Within ML-r2SCAN, Mg4BeTe5 (space group R3m) is found to have a rigidity modulus of 15.5 GPa.
Within ML-r2SCAN, the Zr50Ge2C17N10(10-14) surface (space group R3) is found to have a work function φ of 3.22 eV.
La3HgO (space group Pm-3m) was studied in ML-r2SCAN, where its rigidity modulus equals 36.7 GPa.
Sr2InAl (space group P4/mmm) was studied in ML-r2SCAN, where its unscreened plasma frequency equals 5.05 eV.
Within ML-r2SCAN, the ScSb3Te6(10-11) surface (space group R-3m) is found to have a surface formation energy of 0.24 J/m^2.
Within ML-r2SCAN, the ScCr3Pt16Rh16(103) surface (space group I4/mmm) is found to have a work function φ of 4.75 eV.
the Mn2Ga2BiIr2Rh3(111) surface (space group P4mm) was studied in ML-r2SCAN, where its work function φ equals 4.41 eV.
Ti0.64Sr0.22Sc0.14O1.71 glass was studied in ML-r2SCAN+rVV10 (remark: a learned potential made the glass), where its ρ equals 4.04 g/cm^3.
S0.37Te0.36Fe0.27 glass was studied in ML-r2SCAN+rVV10 (remark: a learned potential made the glass), where its formation energy per atom (E_form) equals -0.14 eV per atom.
Ga0.6875Al0.3125As/Al0.5In0.5P, (110) orientation, at the in-plane lattice constant of Ge was studied in ML-HSE06 + spin-orbit coupling (remark: this method failed a lab check), where its valence band offset ΔE_v (positive if lower in In0.5Al0.5P) equals 0.60 eV.
the F3Au4Ge4(121) surface (space group Immm) was studied in ML-r2SCAN, where its work function φ equals 4.75 eV.
Within ML-r2SCAN+rVV10, RaHfN2 (space group P4/nmm) is found to have an estimated VBM–CBM gap of 1.58 eV.
a crystalline ScVN2 gate on a-SiO2 was studied in ML-r2SCAN (remark: a learned potential made the glass), where its work per unit area to separate the interface without relaxation equals 0.95 J/m^2.
Within ML-DD-RSH-CAM, C on N's site in Si3N4 (space group P63/m) (remark: further charges may be stable) is found to have a donor level (+/0) above E_v of 1.58 eV.
amorphous Al39Y32Si29 oxide was studied in ML-r2SCAN (remark: a learned potential made the glass), where its formation energy per atom (ΔE_f) equals -3.30 eV per atom.
Within ML-r2SCAN, Sn0.58In0.26Zr0.09Al0.07O1.84 glass (remark: a learned potential made the glass) is found to have a static relative permittivity of 15.3.
bromine pentafluoride (space group P2_1/c) was studied in ML-r2SCAN+rVV10, where its compression modulus equals 13.8 GPa.
Within ML-r2SCAN with HSE06's shift, amorphous As30Bi9Te61 (remark: a learned potential made the glass; this method failed a lab check) is found to have an estimated E_g (Tauc) of 0.70 eV.
Within ML-r2SCAN, a ScY gate on a-Al2O3, with 7 O/nm² at the interface (remark: a learned potential made the glass) is found to have a work per unit area to separate the interface without relaxation of 3.03 J/m^2.
Cu2Si10Pd3 (space group P-1) was studied in ML-r2SCAN (remark: without LO-TO splitting), where its maximum zone-center phonon frequency (no LO-TO splitting) equals 440 cm-1.
Within an ML model of a dielectric-dependent hybrid + spin-orbit coupling, Sr0.5Pb0.5SnO3/SrTiO3 on KTa0.5Nb0.5O3(001) (remark: this method failed a lab check) is found to have a conduction band offset ΔE_c (positive if lower in Sr0.5Pb0.5SnO3) of -0.26 eV.
Within ML-r2SCAN+rVV10, SrPuCuSe3 (space group P4_2/m) is found to have a rigidity modulus of 26.7 GPa.
Ba8RhPd2Ni (space group Cmmm) was studied in ML-r2SCAN, where its unscreened plasma frequency equals 1.95 eV.
the SiSn3GePb3O10(001) surface (space group P2_1) (from the bulk band edges) was studied in ML-r2SCAN, where its ionisation energy equals 5.09 eV.